Surrogate-model predictions for materials that may not exist (not simulated directly):

Compound & Space group & System & Method & Remark & net magnetic moment of the vacancy supercell relative to the pristine supercell [μ_B] \\
\hline
Mg$_{10}$As$_2$S$_7$ & C2/m, No. 12 & neutral vacancy on the sulfur sublattice (V$_{\mathrm{S}}$) & ML-r²SCAN & - & 0.001 \\
RbCa$_4$AgAs$_2$Te$_2$ & Pmmn, No. 59 & neutral vacancy on the tellurium sublattice (V$_{\mathrm{Te}}$) & ML-HSE & - & 0.003 \\
YSc2HfS6 & R3 & neutral S vacancy & ML-r2SCAN+rVV10 & - & 0.008 \\
Zn$_8$Bi$_7$O$_{24}$ & P3m1, No. 156 & neutral vacancy on the oxygen sublattice (V$_{\mathrm{O}}$) & ML-r²SCAN & - & -0.004 \\
Cd$_2$V$_2$O$_7$ (cadmium pyrovanadate) & C2/c, No. 15 & neutral vacancy on the oxygen sublattice (v$_{\mathrm{O}}$) & ML-r2SCANh & - & 0.070 \\
Li$_2$BeHfZrCr$_4$ & P3m1, No. 156 & neutral vacancy on the chromium sublattice (V$_{\mathrm{Cr}}$) & ML-r²SCAN & - & 2.505 \\
HfZrN & P$\bar{3}$m1, No. 164 & neutral vacancy on the nitrogen sublattice (V$_{\mathrm{N}}$) & ML-r²SCAN & - & 0.000 \\
ZnPtSbS$_2$ & Cmc2$_1$, No. 36 & neutral vacancy on the sulfur sublattice (V$_{\mathrm{S}}$) & ML-r²SCAN & - & 0.000 \\
Sc$_{11}$N$_{12}$ & P$\bar{1}$, No. 2 & neutral vacancy on the nitrogen sublattice (V$_{\mathrm{N}}$) & ML-r²SCAN & - & 0.001 \\
Pd$_3$Pt$_2$ & P$\bar{1}$, No. 2 & neutral vacancy on the platinum sublattice (V$_{\mathrm{Pt}}$) & ML-r²SCAN & - & -0.382 \\
Zn2Co3O8 & P63mc & neutral O vacancy & ML-r2SCAN+U & - & -0.025 \\
Ag$_2$ZnGeSe$_3$S & Cm, No. 8 & neutral vacancy on the sulfur sublattice (V$_{\mathrm{S}}$) & ML-r2SCAN+rVV10 & - & 0.000 \\
KBa2BiBr2 & P4/nmm & neutral Br vacancy & ML-r2SCAN+rVV10 & - & 0.880 \\
Ga$_3$HfN & Pm$\bar{3}$m, No. 221 & neutral vacancy on the nitrogen sublattice (V$_{\mathrm{N}}$) & ML-r²SCAN & - & -0.001 \\
Ge$_3$ThTe$_4$ & I$\bar{4}$2m, No. 121 & neutral vacancy on the germanium sublattice (V$_{\mathrm{Ge}}$) & ML-r2SCAN+rVV10 & - & 0.001 \\
MnF$_2$Hf$_2$N$_5$ & C2/m, No. 12 & neutral vacancy on the nitrogen sublattice (V$_{\mathrm{N}}$) & ML-r²SCAN & - & 0.880 \\
CaNi$_2$Si$_2$ & I4/mmm, No. 139 & neutral vacancy on the calcium sublattice (V$_{\mathrm{Ca}}$) & ML-r²SCAN & - & 0.003 \\
Cs$_2$Li$_2$ZrTe$_4$ & C222, No. 21 & neutral vacancy on the lithium sublattice (V$_{\mathrm{Li}}$) & ML-r2SCAN+rVV10 & - & 0.374 \\
CuHg$_2$BSe$_4$ & I$\bar{4}$, No. 82 & neutral vacancy on the copper sublattice (V$_{\mathrm{Cu}}$) & ML-r²SCAN & - & 0.001 \\
Y$_3$Al$_{10}$Fe$_{21}$Co$_4$ & Pmmm, No. 47 & neutral vacancy on the cobalt sublattice (V$_{\mathrm{Co}}$) & ML-r²SCAN & - & -1.513 \\
Ta$_5$Hf$_3$P$_8$ & R$\bar{3}$m, No. 166 & neutral vacancy on the phosphorus sublattice (V$_{\mathrm{P}}$) & ML-r²SCAN & - & -0.002 \\
Li$_4$ScTi$_2$N$_5$ & P$\bar{1}$, No. 2 & neutral vacancy on the nitrogen sublattice (V$_{\mathrm{N}}$) & ML-r²SCAN & - & 0.160 \\
YGaN$_2$ & R$\bar{3}$m, No. 166 & neutral vacancy on the nitrogen sublattice (V$_{\mathrm{N}}$) & ML-r²SCAN & - & 0.050 \\
PrGa$_2$Zn$_4$ & I4/mmm, No. 139 & neutral vacancy on the zinc sublattice (V$_{\mathrm{Zn}}$) & ML-r²SCAN & 4f moments left out & 0.000 \\